Estimated by a model fitted to DFT

Within ML-r2SCAN+rVV10, tetragonal CoPt(101) on top of β-KBiS2(10-14) (remark: this method failed a lab check: work of separation) is found to have an interface separation energy of 1.53 J m⁻².
cubic GaN(110) on top of trigonal B2O3(01-11) was studied in ML-r2SCAN+rVV10, where its interface separation energy equals 0.79 J m⁻².
cubic Mo3Ge(111) on top of bcc V(110) was studied in ML-r2SCAN+rVV10, where its interface separation energy equals 4.84 J m⁻².
chalcopyrite CaGeN2(110) on top of orthorhombic BaPdS2(010) was studied in ML-r2SCAN+rVV10, where its interface separation energy equals 0.61 J m⁻².
trigonal Ni2In3(0001) on top of trigonal ZrSe2(0001) was studied in ML-r2SCAN+rVV10 (remark: this method failed a lab check: work of separation), where its interface separation energy equals 0.62 J m⁻².
Within ML-r2SCAN+rVV10, tetragonal Nb5Si3(100) on top of cubic Mo3Ge(100) is found to have an interface separation energy of 4.35 J m⁻².
orthorhombic LaGaO3(001) on top of orthorhombic Sr2Ta2O7(010) was studied in ML-r2SCAN+rVV10, where its interface separation energy equals 1.2 J m⁻².
Within ML-r2SCAN+rVV10, cubic V3Ge(100) on top of cubic LaSb(100) is found to have an interface separation energy of 2.44 J m⁻².